Machine-learning estimates, not calculations

Q: What does ML-predicted HSE06 give for vanadium migration by the interstitial mechanism in ZrO2 (space group P42/nmc) (tetragonal, charge +2)?
A: The migration barrier is 2.43 eV.

Task: estimate the surrogate HSE06 result for a vacancy–Cu defect pair (Vac_O–Cu_i) in α-aluminum(III) oxide.
Answer: E_bind for (Vac_O-Cu_i)²⁺ from Vac_O¹⁺ + Cu_i¹⁺ (energy released on pairing) 0.89 eV

Task: estimate the ML-predicted r2SCAN result for W migration by the interstitial mechanism in AlAs (space group F-43m) (zinc-blende, charge +2).
Answer: migration barrier 1.45 eV

Task: estimate the surrogate HSE06 result for an As–Sb defect pair (As_O–Sb_Sn) in rutile tin(IV) oxide (space group P42/mnm) (remark: shallow levels aren't counted).
Answer: (4+/6+) CTL above the VBM 0.8 eV

Q: What does ML-predicted HSE06 give for an Al–Fe defect pair (Al_Hf–Fe_Hf) in monoclinic hafnium(IV) oxide?
A: The E_bind for EF at midgap (energy released on pairing) is -0.06 eV.

Task: estimate the ML-HSE06 result for Li on Ga's site next to Y on In's site in CuAu-I ordered InGaAs2 (space group P-4m2) (an ordered alloy) (remark: shallow levels aren't counted).
Answer: (2−/1−) CTL above the VBM 0.25 eV

Task: estimate the ML-HSE06 result for Ag on Si's site next to interstitial C in diamond cubic Si (space group Fd-3m).
Answer: E_bind for (Ag_Si-C_i)⁰ from Ag_Si⁰ + C_i⁰ (energy released on pairing) 1.44 eV

Q: What does ML-estimated HSE06 give for a H interstitial adjacent to a vanadium interstitial in cubic yttrium sesquioxide (space group Ia-3)?
A: The E_bind for (H_i-vanadium_i)²⁺ from H_i¹⁺ + vanadium_i¹⁺ (energy released on pairing) is 0.44 eV.

Task: estimate the estimated HSE06 result for a Li–N defect pair (Li_Ga–N_i) in β-gallium sesquioxide.
Answer: E_bind for (Li_Ga-N_i)²⁺ from Li_Ga⁰ + N_i²⁺ (energy released on pairing) 2.07 eV

Q: What does estimated HSE06 give for a Sc–Be defect pair (Sc_Zn–Be_i) in zinc-blende ZnSe?
A: The E_bind for EF at the VBM (energy released on pairing) is -0.73 eV.

Task: estimate the ML-HSE06 result for C on La's site next to a vacancy of La in hexagonal La2O3 (space group P-3m1) (remark: shallow levels aren't counted).
Answer: (8−/6−) CTL above the VBM 4.79 eV

Task: estimate the ML-HSE06 result for a Cu–Zn defect pair (Cu_Zn–Zn_O) in B4 zinc monoxide (remark: shallow levels aren't counted).
Answer: (1+/2+) CTL above the VBM 1.53 eV